Machine-learning estimates, not calculations

We ran ML-HSE06 on a nearest-neighbor pair of a Si_Ga substitution and a Ca_Ga substitution in beta-Ga2O3 (remark: shallow levels aren't counted) and found that its transition level for +1/0 relative to the VBM is 0.53 eV.
When a complex of N replacing an O atom and substitutional P on the Hf sublattice in baddeleyite-type HfO2 is calculated with ML-predicted HSE06 (remark: shallow levels aren't counted), the thermodynamic charge transition level (+6/+5) from the valence band is 0.34 eV.
When Be on Sn's site next to Hf on Sn's site in rutile SnO2 is calculated with ML-HSE06 (remark: shallow levels aren't counted), the ε(-1/-2) referenced to the valence band edge is 1.56 eV.
When a complex of substitutional gallium on the boron sublattice and substitutional nitrogen on the arsenic sublattice in cubic BAs is calculated with ML-estimated HSE06 (remark: shallow levels aren't counted), the thermodynamic 0/-1 level above the valence band is 1.65 eV.
When a nearest-neighbor pair of substitutional Se on the O sublattice and P at a Hf site in hafnon, HfSiO4 is calculated with ML-HSE06 (remark: shallow levels aren't counted), the +3/+1 level relative to the VBM is 1.2 eV.
We ran ML-estimated HSE06 on the first-neighbour pair formed by one Y atom in place of a host Al atom and substitutional Al on the O site in α-Al2O3 (space group R-3c) (remark: shallow levels aren't counted) and found that its (+1/0) level measured from the valence band maximum is 4.56 eV.
When one Ga atom in place of a host W atom and substitutional N on the Se site on neighbouring sites in 2H-WSe2 (space group P63/mmc) is calculated with ML-HSE06 (remark: shallow levels aren't counted), the (-1/-2) level measured from the valence band maximum is 0.67 eV.
When the Ag_Si-H_i complex in β-Si3N4 (space group P63/m) is calculated with ML-estimated HSE06 (remark: shallow levels aren't counted), the transition level above valence band (-2/-4) is 5.33 eV.
We ran estimated HSE06 on a complex of substitutional O on the Sc sublattice and interstitial Cl in C-type Sc2O3 (remark: shallow levels aren't counted) and found that its E(-4/-6) − E_VBM is 5.68 eV.
When Au on Si's site next to vanadium (V, which isn't a vacancy) on Si's site in diamond cubic Si (space group Fd-3m) is calculated with estimated hybrid DFT (HSE06) (remark: shallow levels aren't counted), the ε(0/+1) − E_v is 0.08 eV.
We ran ML-estimated HSE06 on an interstitial Li atom as a nearest neighbour of substitutional O on the As site in zinc-blende GaAs (remark: shallow levels aren't counted) and found that its transition level above valence band (+2/0) is 0.46 eV.
When the nearest-neighbour pair of the Te-on-C substitution and a single As atom replacing C in 4H-SiC (space group P63mc) is calculated with estimated HSE06 (remark: shallow levels aren't counted), the +3/+1 charge-state transition energy above the VBM is 1.99 eV.